ML-r²SCAN+U predicts that Sr₂CoHoO₅ [No. 1] (remark: 4f levels left out) has a first-order pressure coefficient of the electronic gap of -7 meV/GPa.
ML-r²SCAN+rVV10 gives Rb₂NbF₆ [No. 139] a first-order pressure coefficient of the electronic gap of -8 meV/GPa.
ML-r²SCAN+rVV10 gives GeOSe [No. 14] a first-order pressure coefficient of the electronic gap of -157 meV/GPa.
ML-DFT (r2SCAN) predicts that CuMgLuSe₃ [No. 11] has a first-order pressure coefficient of the electronic gap of -17 meV/GPa.
ML-DFT (r2SCAN) gives tricesium hexafluoroscandate [No. 225] a first-order pressure coefficient of the electronic gap of 122 meV/GPa.
ML-r²SCAN+U gives Fe₂V₃Sb(ReO₄)₆ [No. 1] a first-order pressure coefficient of the electronic gap of -7 meV/GPa.
ML-r²SCAN+U gives SrCe₂O₄ [No. 62] a first-order pressure coefficient of the electronic gap of -47 meV/GPa.
ML-r²SCAN+rVV10 gives C₁₀F₁₆O₂S₂ [No. 15] a first-order pressure coefficient of the electronic gap of -38 meV/GPa.
ML-DFT (r2SCAN) gives Sm₃MnGaTe₇ [No. 111] (remark: 4f levels left out) a first-order pressure coefficient of the electronic gap of -26 meV/GPa.
ML-r²SCAN+U predicts that Br₇(AsO₄)₆ [No. 2] has a first-order pressure coefficient of the electronic gap of -4 meV/GPa.
ML-r²SCAN+rVV10 gives CaSnTe₂ [No. 129] a first-order pressure coefficient of the electronic gap of -49 meV/GPa.
ML-DFT (r2SCAN) predicts that SrNbF₇ [No. 11] has a first-order pressure coefficient of the electronic gap of -2 meV/GPa.
ML-DFT (r2SCAN) predicts that LuSF [R-3m] has a first-order pressure coefficient of the electronic gap of -25 meV/GPa.
ML-DFT (r2SCAN) gives Au₂NiCr₂S₆ [No. 12] a first-order pressure coefficient of the electronic gap of -27 meV/GPa.
ML-r²SCAN+rVV10 gives CsHoSe₂ [No. 194] (remark: 4f levels left out) a first-order pressure coefficient of the electronic gap of -50 meV/GPa.
ML-DFT (r2SCAN) gives YSc₂In₃Se₆ [No. 193] a first-order pressure coefficient of the electronic gap of -110 meV/GPa.
ML-r²SCAN+rVV10 gives C₁₈H₂₀F₄O₄ [No. 1] a first-order pressure coefficient of the electronic gap of -92 meV/GPa.
ML-DFT (r2SCAN) predicts that CdSnV₂O₈ [No. 164] has a first-order pressure coefficient of the electronic gap of 21 meV/GPa.
ML-r²SCAN+rVV10 gives AlAsS₄ [No. 15] a first-order pressure coefficient of the electronic gap of -145 meV/GPa.
ML-DFT (r2SCAN) gives ScGeSbTe2S2 [C2/c] a first-order pressure coefficient of the electronic gap of -87 meV/GPa.
ML-DFT (r2SCAN) gives wurtz-stannite Ag₂CdSnS₄ a first-order pressure coefficient of the electronic gap of 21 meV/GPa.
ML-r²SCAN+rVV10 predicts that C₈H₈Br₂CoN₂S₂ [No. 15] has a first-order pressure coefficient of the electronic gap of -41 meV/GPa.
ML-r²SCAN+rVV10 predicts that In₇S₁₀ [No. 155] has a first-order pressure coefficient of the electronic gap of 23 meV/GPa.